Surrogate-model predictions

Fm-3m Al(100) on Im-3m V(110)
functional: ML-predicted r²SCAN+rVV10
work of separation: 4 J/m²

tetragonal YSi2(001) on top of Mg3Sb2(0001)
functional: ML-predicted r²SCAN+rVV10
remark: this method failed a lab check: work of separation
work of separation: 1 J/m²

LaRu2(111) on top of HoS(100)
functional: ML-predicted r²SCAN+rVV10
work of separation: 1.7 J/m²

TiSb2(101) on top of Er2O2Se(0001)
functional: ML-predicted r²SCAN+rVV10
remark: this method failed a lab check: work of separation
work of separation: 1 J/m²

I4/mmm NbPd3(101) on P-3m1 SrZn2P2(0001)
functional: ML-predicted r²SCAN+rVV10
remark: this method failed a lab check: work of separation
work of separation: 3 J/m²

HoS(100) on top of SrMg(100)
functional: ML-predicted r²SCAN+rVV10
work of separation: 1 J/m²

Zr5Al3C(10-10) on top of Ni(100)
functional: ML-predicted r²SCAN+rVV10
work of separation: 4.2 J/m²

YPt3(100) on top of Ta2B(211)
functional: ML-predicted r²SCAN+rVV10
work of separation: 5.1 J/m²